{"formula": "tetragonal ZrS(001) on rock-salt MgO(100)", "xc": "ML-r2SCAN+rVV10 with HSE06 band edges", "remark": "this method failed a lab check", "electron barrier [eV]": 3.79}
{"formula": "Pa12Co6Sb", "sg": "Im-3", "xc": "ML-DFT (r2SCAN)", "formation energy [eV per atom]": -0.14}
{"formula": "Sr2Zn6In", "sg": "P-3m1", "xc": "ML-DFT (r2SCAN)", "bulk modulus [GPa]": 49.7}
{"formula": "Mn4SiSe2", "sg": "Pmmm", "xc": "ML-r2SCAN+rVV10", "hole mass [m_e]": 1.26}
{"formula": "WAlP", "sg": "P-62m", "case": "Al–W antisite pair, charge: 0", "xc": "ML-DFT (r2SCAN)", "energy to exchange two nearby atoms [eV]": 2.27}
{"formula": "Sr6AmO8", "sg": "Fm-3m", "xc": "ML-DFT (r2SCAN)", "hole mass [m_e]": 4.5}
{"formula": "interface of In0.1875Ga0.8125P0.8125Sb0.1875 with Al0.9375Ga0.0625As0.6875Sb0.3125 on a (001) InP substrate", "xc": "ML-HSE06+SOC", "remark": "this method failed a lab check", "electron barrier from the first layer into the second [eV]": 0.24}
{"formula": "Ti8MgAu3", "sg": "P4/mmm", "xc": "ML-DFT (r2SCAN)", "plasma frequency [eV]": 3.18}